Surrogate-model predictions (not calculations).

According to ML-r²SCAN, La$_2$RuInC in P4/mmm has a ratio of bulk to shear moduli (K/G) of 2.37.

At the ML-r²SCAN level, CaAl in Pnma shows a Debye temperature θ$_D$ of 384 K.

At the ML-HSE06 level, K$_9$SrMo$_5$MnO$_{24}$ in P1 shows a predicted min. direct gap of 2.68 eV.

According to ML-r²SCAN, YIr2B2C in I4/mmm has a formation energy per atom including spin-orbit coupling of -0.64 eV/atom.